| crystal | symmetry | case | theory | result |
|---|---|---|---|---|
| Hf15Ga3Ge4 | P-6m2 | (0001) surface | an ML model of the study of adsorption in HSE06+D4 (starting from r2SCAN's structures) | HSE06-D4 adsorption energy of COOH -3.59 eV |
| orthorhombic VCrGe2(010) surface | Pbam | - | ML-RPBE | E_ads(H) from RPBE -0.21 eV |
| Sc6Ni2Au | Immm | (100) surface | ML-RPBE | E_ads(H) from RPBE -0.93 eV |
| monoclinic Y4PNS2(111) surface | P2/m | - | an ML model of the study of adsorption in HSE06 (starting from r2SCAN's structures) | E_ads(H) from HSE06 -0.29 eV |
| cubic perovskite LaNiO3(111) surface | - | - | ML-r2SCAN | r2SCAN-calculated adsorption energy E_ads for H2O -0.96 eV |
| tetragonal NdSmCo2Si4Rh2(115) surface | P4/mmm | - | ML-r2SCAN | r2SCAN-calculated adsorption energy E_ads for OH -1.56 eV |
| hexagonal Hf7Mg4MoN4(0001) surface | P63/mmc | - | ML-RPBE | E_ads(C) from RPBE 2.25 eV |
| hexagonal LaIr2Zn(0001) surface | P63/mmc | - | an ML model of the study of adsorption in HSE06 (starting from r2SCAN's structures) | E_ads(S) from HSE06 -2.71 eV |
| URhSi | P-62m | (11-21) surface | an ML model of the study of adsorption in HSE06+D4 (starting from r2SCAN's structures) | E_ads(H) from HSE06+D4 -0.80 eV |
| triclinic AlMo6S8(10-1) surface | P1 | - | ML-RPBE | E_ads(H) from RPBE 0.11 eV |
| Ba3Al3NbGe2O14 | P321 | (10-10) surface | an ML model of the study of adsorption in HSE06 (starting from r2SCAN's structures) | E_ads(H) from HSE06 -0.05 eV |
| trigonal NaIn4As3(10-10) surface | P-3m1 | - | an ML model of the study of adsorption in HSE06 (starting from r2SCAN's structures) | E_ads(H) from HSE06 0.01 eV |
| CsKPo4 | P4/mmm | (001) surface | ML-r2SCAN | O adsorption energy (r2SCAN) 1.33 eV |
| monoclinic Rb3Sc8S12(010) surface | P2/m | - | ML-RPBE | RPBE E_ad(H2O) -0.72 eV |
| orthorhombic Mo3Fe(151) surface | Cmmm | - | ML-BEEF-vdW, on RPBE's structures | ΔE_ads of H* (DFT, BEEF-vdW) -0.71 eV |
| rhombohedral BaCu2Ge(01-12) surface | R-3m | - | ML-RPBE | RPBE E_ad(CO) -0.94 eV |
| orthorhombic Fe5Ga2Sn(100) surface | Fmmm | - | ML-RPBE | RPBE E_ad(OH) -0.19 eV |
| tetragonal CeNiGe3(112) surface | I4mm | - | ML-RPBE | RPBE E_ad(CH3) 0.82 eV |
| FeAlSb2 | P-4m2 | (201) surface | ML-RPBE | RPBE E_ad(OH) -0.55 eV |
| rhombohedral La2Fe12Ga5(10-11) surface | R-3m | - | ML-RPBE | RPBE E_ad(CO) -1.76 eV |
| tetragonal Fe2Al3(001) surface | I4/mmm | - | ML-r2SCAN | S adsorption energy (r2SCAN) -1.75 eV |
| Y2PtSi3 | Fmmm | (111) surface | ML-BEEF-vdW, on RPBE's structures | CH3 adsorption energy (BEEF-vdW) 0.42 eV |
| orthorhombic Al5As3Te3(112) surface | Pmm2 | - | an ML model of the study of adsorption in HSE06 (starting from r2SCAN's structures) | E_ads of CO (HSE06) -0.61 eV |
| hexagonal Y166(11-20) surface | P6/mmm | - | ML-RPBE | E_ads(O) from RPBE -1.00 eV |